# Surrogate-model predictions for possibly hypothetical materials (not first-principles results)

When SrY4Se5 (C2/m, monoclinic) is calculated with ML-r2SCAN meta-GGA, the interband ε2 (0.75 eV) is 21.1.
We ran ML-r2SCAN meta-GGA on Co2InSn (Fm-3m, cubic) and found that its interband ε2 (0.75 eV) is 5.5.
When CaYNi2In4 (Amm2, orthorhombic) is calculated with ML-r2SCAN meta-GGA, the interband ε2 (0.75 eV) is 36.2.
When Pt4MgAu5 (P4/mmm, tetragonal) is calculated with ML-r2SCAN meta-GGA, the interband ε2 (0.75 eV) is 42.0.
When SmNiBi2 (Cmmm, orthorhombic) is calculated with ML-r2SCAN meta-GGA, the interband ε2 (0.75 eV) is 44.2.
We ran ML-r2SCAN meta-GGA on Sc6CuGa5 (Cmmm, orthorhombic) and found that its interband ε2 (0.75 eV) is 14.1.
When Cr4Ga6Cu2As6PS11 (C2/m, monoclinic) is calculated with ML-r2SCAN meta-GGA, the interband ε2 (0.75 eV) is 3.93.
When Zr6Si2Ni3Mo2P2 (P4/n) is calculated with ML-r2SCAN meta-GGA, the interband ε2 (0.75 eV) is 40.9.
We ran ML-r2SCAN meta-GGA on Sc2LiAs2 (P63/mmc, hexagonal) and found that its interband ε2 (0.75 eV) is 4.74.
When YNPdGe2 (P21/m, monoclinic) is calculated with ML-r2SCAN meta-GGA, the interband ε2 (0.75 eV) is 25.0.
When Sm2Tc3Ga (P63/mmc, hexagonal) is calculated with ML-r2SCAN meta-GGA, the interband ε2 (0.75 eV) is 67.
When Sc3Ga2In4 (C2/m) is calculated with ML-r2SCAN meta-GGA, the interband ε2 (0.75 eV) is 37.9.
We ran ML-r2SCAN meta-GGA on Al3Sn (Pc) and found that its interband ε2 (0.75 eV) is 133.
We ran ML-r2SCAN meta-GGA on Au2Pd2Ge (Immm) and found that its interband ε2 (0.75 eV) is 38.4.
When Sc5Ga8Pd2Pt (P4) is calculated with ML-r2SCAN meta-GGA, the interband ε2 (0.75 eV) is 42.0.
When NiIr2Ag (Cm, monoclinic) is calculated with ML-r2SCAN meta-GGA, the interband ε2 (0.75 eV) is 91.
When Mn3InO (Pm-3m) is calculated with ML-r2SCAN meta-GGA, the interband ε2 (0.75 eV) is 32.3.
When Mg5Si5Zn2 (C2/m) is calculated with ML-r2SCAN meta-GGA, the interband ε2 (0.75 eV) is 24.8.
We ran ML-r2SCAN meta-GGA on Al6GaSiRu8 (F-43m, cubic) and found that its interband ε2 (0.75 eV) is 9.4.
When Mg2Au3V2 (C2/m) is calculated with ML-r2SCAN meta-GGA, the interband ε2 (0.75 eV) is 41.9.
We ran ML-r2SCAN meta-GGA on Co4MnZn3 (P4/mmm, tetragonal) and found that its interband ε2 (0.75 eV) is 40.1.
When SrCaSn2As2 (P4mm, tetragonal) is calculated with ML-r2SCAN+rVV10, the interband ε2 (0.75 eV) is 2.96.
When Sn2AuS (Pmmn, orthorhombic) is calculated with ML-r2SCAN+rVV10, the interband ε2 (0.75 eV) is 39.6.
We ran ML-r2SCAN meta-GGA on Zr2NiPt (Amm2, orthorhombic) and found that its interband ε2 (0.75 eV) is 54.
We ran ML-r2SCAN meta-GGA on Sr3Mn4TlOsC4 (P4/nmm, tetragonal) and found that its interband ε2 (0.75 eV) is 27.7.
When SrSc2Co2SnPd3 (I4/mmm, tetragonal) is calculated with ML-r2SCAN meta-GGA, the interband ε2 (0.75 eV) is 34.4.
We ran ML-r2SCAN meta-GGA on Ca3Cu2In3 (C2/m, monoclinic) and found that its interband ε2 (0.75 eV) is 44.0.
When Ba2Ag3CuBi4 (P-4m2) is calculated with ML-r2SCAN+rVV10, the interband ε2 (0.75 eV) is 19.6.
When Ag2CuIn (I-4m2, tetragonal) is calculated with ML-r2SCAN meta-GGA, the interband ε2 (0.75 eV) is 19.4.
We ran ML-r2SCAN meta-GGA on Fe2VSb (Im-3, cubic) and found that its interband ε2 (0.75 eV) is 37.6.
We ran ML-r2SCAN meta-GGA on TiMn5 (Cmmm, orthorhombic) and found that its interband ε2 (0.75 eV) is 33.6.
We ran ML-r2SCAN meta-GGA on Ag5Sb (Amm2, orthorhombic) and found that its interband ε2 (0.75 eV) is 57.